According to ML-DFT-r2SCAN, Sc2CoAl8 [P4/mmm] has a bare plasma frequency ω_pl of 4.47 eV.